# Properties predicted by machine learning for known or invented materials (not first-principles results)

Compound & Theory & Remark & Result \\
\hline
junction between Hg$_{0.25}$Mg$_{0.75}$S$_{0.75}$Se$_{0.25}$ and InGaAs (43.75% In), (001) orientation, at the in-plane lattice constant of GaAs & ML-HSE06+SOC & this method failed a lab check & conduction band step from Hg$_{0.25}$Mg$_{0.75}$S$_{0.75}$Se$_{0.25}$ to In$_{0.4375}$Ga$_{0.5625}$As -0.2 eV \\
junction between GaAs$_{0.125}$P$_{0.625}$Sb$_{0.25}$ and GaAsSb (12.5% Sb), (001) orientation, at the in-plane lattice constant of GaAs & ML-HSE06+SOC & this method failed a lab check & conduction band step from GaAs$_{0.125}$P$_{0.625}$Sb$_{0.25}$ to GaAs$_{0.875}$Sb$_{0.125}$ -0.4 eV \\
junction between In$_{0.4375}$Al$_{0.5}$Ga$_{0.0625}$P and InAlP (25% In), (001) orientation, at the in-plane lattice constant of GaAs & ML-HSE06+SOC & this method failed a lab check & conduction band step from In$_{0.4375}$Al$_{0.5}$Ga$_{0.0625}$P to In$_{0.25}$Al$_{0.75}$P -0.2 eV \\
junction between InP and MgSeTe (56.25% Te), (001) orientation, at the in-plane lattice constant of AlAs$_{0.25}$Sb$_{0.75}$ & ML-HSE06+SOC & this method failed a lab check & conduction band step from InP to MgSe$_{0.4375}$Te$_{0.5625}$ 1.1 eV \\
junction between In$_{0.3125}$Al$_{0.3125}$Ga$_{0.375}$As$_{0.75}$Sb$_{0.25}$ and InAsP (56.25% P), (110) orientation, at the in-plane lattice constant of GaSb & ML-HSE06+SOC & this method failed a lab check & conduction band step from In$_{0.3125}$Al$_{0.3125}$Ga$_{0.375}$As$_{0.75}$Sb$_{0.25}$ to InAs$_{0.4375}$P$_{0.5625}$ -0.2 eV \\
In0.5Al0.375Ga0.125As/AlAs0.5625Sb0.4375 on GaAs(001) & ML-HSE06+SOC & this method failed a lab check & conduction band step from In$_{0.5}$Al$_{0.375}$Ga$_{0.125}$As to AlAs$_{0.5625}$Sb$_{0.4375}$ 0.1 eV \\
junction between ZnSTe (18.75% Te) and ZnSSe (81.25% Se), (110) orientation, at the in-plane lattice constant of Ge & ML-HSE06+SOC & this method failed a lab check & conduction band step from ZnS$_{0.8125}$Te$_{0.1875}$ to ZnS$_{0.1875}$Se$_{0.8125}$ 0.0 eV \\
junction between In and AlAsP (87.5% P), (001) orientation, at the in-plane lattice constant of Si$_{0.25}$Ge$_{0.75}$ & ML-HSE06+SOC & this method failed a lab check & conduction band step from In to AlAs$_{0.125}$P$_{0.875}$ -0.1 eV \\
junction between SiGe (31.25% Ge) and SiGe (43.75% Ge), (001) orientation, at the in-plane lattice constant of GaP & ML-HSE06+SOC & this method failed a lab check & conduction band step from Si$_{0.6875}$Ge$_{0.3125}$ to Si$_{0.5625}$Ge$_{0.4375}$ 0.0 eV \\
Hg0.6875Cd0.3125Se/Hg0.125Zn0.625Mg0.25Se on Zn0.875Cd0.125Se(001) & ML-HSE06+SOC & this method failed a lab check & conduction band step from Hg$_{0.6875}$Cd$_{0.3125}$Se to Hg$_{0.125}$Zn$_{0.625}$Mg$_{0.25}$Se 1.3 eV \\
junction between SiGe (65.625% Ge) and SiGe (75% Ge), (001) orientation, at the in-plane lattice constant of GaAs & ML-HSE06+SOC & this method failed a lab check & conduction band step from Si$_{0.34375}$Ge$_{0.65625}$ to Si$_{0.25}$Ge$_{0.75}$ 0.1 eV \\
Al0.4375Ga0.5625As/MgS on In0.8125Ga0.1875P(001) & ML-HSE06+SOC & this method failed a lab check & conduction band step from Al$_{0.4375}$Ga$_{0.5625}$As to MgS 0.3 eV \\
junction between InAs and InGaP (31.25% In), (001) orientation, at the in-plane lattice constant of InP & ML-HSE06+SOC & this method failed a lab check & conduction band step from InAs to In$_{0.3125}$Ga$_{0.6875}$P 0.7 eV \\
junction between In$_{0.0625}$Al$_{0.9375}$As$_{0.9375}$Sb$_{0.0625}$ and GaAsP (68.75% P), (001) orientation, at the in-plane lattice constant of GaAs$_{0.5625}$P$_{0.4375}$ & ML-HSE06+SOC & this method failed a lab check & conduction band step from In$_{0.0625}$Al$_{0.9375}$As$_{0.9375}$Sb$_{0.0625}$ to GaAs$_{0.3125}$P$_{0.6875}$ 0.4 eV \\
junction between AlGaSb (87.5% Al) and Al$_{0.0625}$Ga$_{0.9375}$P$_{0.625}$Sb$_{0.375}$, (110) orientation, at the in-plane lattice constant of GaAs & ML-HSE06+SOC & this method failed a lab check & conduction band step from Al$_{0.875}$Ga$_{0.125}$Sb to Al$_{0.0625}$Ga$_{0.9375}$P$_{0.625}$Sb$_{0.375}$ 0.5 eV \\
junction between InGaAs (56.25% In) and InAlAs (87.5% In), (001) orientation, at the in-plane lattice constant of InP & ML-HSE06+SOC & this method failed a lab check & conduction band step from In$_{0.5625}$Ga$_{0.4375}$As to In$_{0.875}$Al$_{0.125}$As 0.0 eV \\